| compound | space group | method | remark | result |
|---|---|---|---|---|
| monoclinic FeZrWO6 | C2/c | ML-r2SCAN+U | - | 12 component of the elastic stiffness tensor in Voigt notation 145 GPa |
| orthorhombic Sc2ZnGa3 | Fmmm | ML-DFT-r2SCAN | - | ω_p,min 3.87 eV |
| orthorhombic MgCo2SnO6 | Amm2 | ML-r2SCAN+U | - | modulus of elasticity 196 GPa |
| tetragonal YIr2Ga2 | P4/nmm | ML-DFT-r2SCAN | - | 11 component of the elastic stiffness tensor in Voigt notation 195 GPa |
| hexagonal NaBaP | P-62m | ML-r2SCAN+rVV10 and r2SCAN | - | maximum longitudinal piezoelectric coefficient e_33* 0.09 C m⁻² |
| Hf2GaGe | P21/m | ML-DFT-r2SCAN | - | interband ε_2 at 0.5 eV 29.1 |
| tetragonal CoIr2Pt | P4mm | ML-DFT-r2SCAN | - | Pugh's ductility index (B/G) 1.91 |
| tetragonal ScIrPtSi2 | I-4m2 | ML-DFT-r2SCAN | - | interband ε_2 at 2 eV 18.5 |
| orthorhombic CsScZnS3 | Cmcm | ML-r2SCAN+rVV10 shifted to the HSE06 gap | - | estimated blueshift of the absorption onset from the bandgap 0.153 eV |
| trigonal Ca2NiAgMo7 | P-31m | ML-DFT-r2SCAN | - | absorption cross section per unit volume of a small sphere in water from 700 to 1350 nm 3.88 μm²/μm³ |
| cubic Sc3AlN4 | P-43m | ML-DFT-HSE06 | - | ρ 3.38 g/cm3 |
| (001)-oriented monoclinic AgSiTaO5 surface | C2/c | ML-DFT-r2SCAN | - | filled surface-state position with respect to the VB maximum 0.249 eV |
| amorphous Si66As34 oxide | - | ML-r2SCAN+rVV10 | a learned potential made the glass | mean cation coordination number 4.09 |
| tetragonal Nb3CoZn2 | P4/mmm | ML-DFT-r2SCAN | - | volume scaling exponent of the magnetic moment 1.36 |
| triclinic B15H15ClP4O4 | P-1 | ML-r2SCAN+rVV10 shifted to the HSE06 gap | - | optical birefringence at 589 nm 0.099 |
| tetragonal Pd7AsGe2 | I4/mmm | ML-DFT-r2SCAN | - | reflectance at 650 nm 58.4 % |
| monoclinic Ga7ScN8 | Cm | ML-DFT-r2SCAN | - | average LO phonon energy 90.4 meV |
| hexagonal Nd3AgCrS7 | P63 | ML-DFT-r2SCAN | - | in-plane (ab) hole effective mass 2.86 m0 |
| amorphous Co65P17Hf18 | - | ML-DFT-r2SCAN | a learned potential made the glass | mean coordination 11.9 |
| monoclinic RbPr(NH2)4 | C2/c | ML-DFT-HSE06 | 4f levels left out | estimated min. direct gap 3.93 eV |
| tetragonal Na5VWS8 | P-4 | ML-r2SCAN+rVV10 shifted to the HSE06 gap | - | α_dir(589 nm) 0.7 per μm |
| orthorhombic AgScHfSe4 | Imma | ML-r2SCAN+rVV10 | - | 13 component of the elastic stiffness tensor in Voigt notation 59 GPa |
| cubic Zn6YTe8 | Fm-3m | ML-r2SCAN+rVV10 | - | ρ 5.97 g/cm3 |
| monoclinic Na6Mg9Al3N5 | C2/m | ML-DFT-r2SCAN | - | figure of merit ρ_0λ 39.6 ×10⁻¹⁶ Ω m² |